Ta(110)/LiCl(001) (rock salt type) stack; ML-r2SCAN+rVV10 with HSE06 band edges; electron barrier height: 3.27 eV